Q: What does ML-DFT (r2SCAN) give for LiCs3Cl4O16 (#1) (300 K)?
A: The isotopically pure lattice thermal conductivity is 0.5 W/(m K).

Q: What does ML-DFT (r2SCAN) give for Ti7Sr2O16 (#148) (300 K)?
A: The isotopically pure lattice thermal conductivity is 2.6 W/(m K).

Task: estimate the ML-r2SCAN+rVV10 result for BaCsAs3 (#12) (temperature: 300).
Answer: mean lattice thermal conductivity with one isotope of each element at 300 K by the Boltzmann equation in r2SCAN 0.6 W/(m K)

Task: estimate the ML-DFT (r2SCAN) result for Nb3Sr6NaF26 (#2) (300 K).
Answer: isotopically pure lattice thermal conductivity 1.2 W/(m K)